Estimates from a network trained on simulations (not simulated directly):

[ML-r2SCAN+rVV10] Zn3Ba2Se5 (#1), (Zn_Ba + Ba_Zn) defect complex, charge: 0: E_f (close antisite pair) = 2.41 eV